Estimated by a model fitted to DFT

crystal; functional; remark; ideal work of separation [J m-2]
YCu5 (10-10)/In (110); surrogate r2SCAN+rVV10; -; 2.01
NbIr3 (100)/HfGe2 (001); surrogate r2SCAN+rVV10; -; 4.54
Y2C3 (110)/SrF2 (110); surrogate r2SCAN+rVV10; this method failed a lab check: work of separation; 1.4
HfB2 (11-20)/TaAs (103); surrogate r2SCAN+rVV10; -; 2.53
NbC (100)/Y2BiO2 (001); surrogate r2SCAN+rVV10; -; 2.07
cubic ZnS (100)/WO3 (001); surrogate r2SCAN+rVV10; -; 1.04
Pmmn RuB2(001) on Cmcm Hf3AlN(001); surrogate r2SCAN+rVV10; -; 4.04
Fm-3m Co2MnSi(110) on I4/mmm TiAl3(112); surrogate r2SCAN+rVV10; -; 3.8
Pm-3m BaMoO3(100) on Imma Zn2SnO4(100) [spinel (110)]; surrogate r2SCAN+rVV10; this method failed a lab check: work of separation; 1.81
ScB2 (10-11)/Hf5Te4 (110); surrogate r2SCAN+rVV10; -; 1.62
Gd2Ti2O7 (110)/P2O5 (100); surrogate r2SCAN+rVV10; -; 0.61
TiSi2 (010) [Cmcm]/YGa2 (0001); surrogate r2SCAN+rVV10; -; 3.14
P213 CoSi(110) on P63/mmc Tc(10-10); surrogate r2SCAN+rVV10; -; 4.31
Fm-3m Co2MnGa(110) on P63/mmc K3As(10-10); surrogate r2SCAN+rVV10; this method failed a lab check: work of separation; 1.03
BaAg2 (011)/HfGeO4 (112); surrogate r2SCAN+rVV10; this method failed a lab check: work of separation; 1.67
P6/mmm TaB2(10-11) on Imma Zn2SnO4(100) [spinel (110)]; surrogate r2SCAN+rVV10; this method failed a lab check: work of separation; 1.91
SiO2 (001) [P41212]/CaGeN2 (001); surrogate r2SCAN+rVV10; -; 3.03
Ca (100)/Ba5Sb4 (100); surrogate r2SCAN+rVV10; this method failed a lab check: work of separation; 1.15
Fe (110) deposited on Y-terminated aluminium diboride-type YB2 (11−21); surrogate r2SCAN+rVV10; this method has passed no lab check, and failed one on pairs that react; 2.86
Ag (100)/Sr3Ti2O7 (001); surrogate r2SCAN+rVV10; this method failed a lab check: work of separation; 0.72
hexagonal Co (0001)/Cu (100); surrogate r2SCAN+rVV10; -; 3.55
Cc Cu2GeSe3(010) on Cmce BaSiN2(010); surrogate r2SCAN+rVV10; -; 0.65
Rb2P3 (111)/Ba2ZrO4 (001); surrogate r2SCAN+rVV10; -; 0.38
TaN (10-10) [P-6m2]/SrZnO2 (100); surrogate r2SCAN+rVV10; this method failed a lab check: work of separation; 1.05
ZrW2 (110)/SrNb2O6 (010); surrogate r2SCAN+rVV10; this method failed a lab check: work of separation; 2.48
Fm-3m HfB12(111) on P63/mmc Ti3Al(0001); surrogate r2SCAN+rVV10; -; 7.39
Ba(110) on C-ended W2C(110) (ζ-Fe2N structure); surrogate r2SCAN+rVV10; this method has passed no lab check, and failed one on pairs that react; 2.22
Ir (110)/Pd3Sn (110); surrogate r2SCAN+rVV10; -; 4.95
YCu5 (0001)/RbNdS2 (10-14); surrogate r2SCAN+rVV10; this method failed a lab check: work of separation; 1
Mn2Au (001)/TiRu (110); surrogate r2SCAN+rVV10; -; 3.97
Pnma TiSi(210) on Fm-3m TaC(100); surrogate r2SCAN+rVV10; -; 1.87
hexagonal NbN (10-10)/RbAgO (110); surrogate r2SCAN+rVV10; this method failed a lab check: work of separation; 0.54